Approximate values: calculated results with some random noise added.

For Ag on Zn's site in zinc-blende ZnS (F-43m), we find the approximate DFT-HSE06 (0/+1) level relative to the valence band maximum to be about -0.3 eV.
Approximate DFT-HSE06 puts the (-2/+1) level relative to the valence band maximum for Hf on In's site next to a vacancy of In in bixbyite In2O3 (Ia-3) (remark: the host may rearrange around Hf_In–v_In(+1)) at about 1.75 eV.
Approximate DFT-r2SCAN | the (P<sub>Si</sub> + O<sub>i</sub>) complex in 4H-carborundum (remark: at or just beyond a band edge in HSE06) | (+1/+2) level relative to the valence band maximum | 0.00 eV
When C on O's site next to a vacancy of O in monoclinic ZrO2 (P21/c) (remark: C_O–v_O(+8) is lower with its parts further apart; the host may rearrange around C_O–v_O(+8); C_O–v_O(+8) may not be converged; C_O–v_O(+6) may not be converged) is treated with approximate DFT-HSE06, the (+6/+8) level relative to the valence band maximum is about 1.19 eV.
System: the (Mg<sub>Al</sub> + Zr<sub>Al</sub>) complex in aluminium nitride; functional: approximate PBE0; (0/+1) level relative to the valence band maximum: about 0.59 eV.
[approximate DFT-r2SCAN] The (+1/+2) level relative to the valence band maximum for the (Zr<sub>Al</sub> + v<sub>N</sub>) complex in aluminium nitride is 2.70 eV.
In this work, the (-2/-1) level relative to the valence band maximum for the (C<sub>O</sub> + Zr<sub>Al</sub>) complex in α-aluminium oxide (remark: C_O–Zr_Al(-2) is lower with its parts further apart; C_O–Zr_Al(-2) has rearranged away from the named sites; the host may rearrange around C_O–Zr_Al(-2)) at the approximate DFT-HSE06 level is about 7.77 eV.
The predicted (-2/-1) level relative to the valence band maximum for Al on Zr's site next to Si on Hf's site in HfZrO4 (Pc, an ordered alloy) (remark: some electrons of Al_Zr–Si_Hf(-2) may be the host's own), using approximate PBE0, is about 5.37 eV.
In approximate DFT-HSE06, the (-2/-1) level relative to the valence band maximum associated with the (Nb<sub>Zr</sub> + Y<sub>Zr</sub>) complex in monoclinic zirconium oxide is 4.31 eV.
Checked the approximate DFT-HSE06 (0/+1) level relative to the valence band maximum for the (v<sub>O</sub> + v<sub>O</sub>) complex in α-aluminium oxide and got about 4.45 eV.
Estimated (0/+1) level relative to the valence band maximum for the (Hf<sub>La</sub> + Sr<sub>La</sub>) complex in hexagonal lanthanum(III) oxide (P-3m1) (approximate DFT-HSE06): 0.8 eV.
